Approximate values from a learned model for real and hypothetical materials (not simulated directly).

Ni₉AlAs₂ (P4/mmm), single Al ↔ Ni site swap, charge: 0
functional: ML-DFT (r2SCAN)
energy to exchange two nearby atoms: 0.84 eV

K3GdTe2As2S9 (P-1), As and K on each other's sites, charge: 0
functional: ML-DFT (r2SCAN)
energy to exchange two nearby atoms: 1.70 eV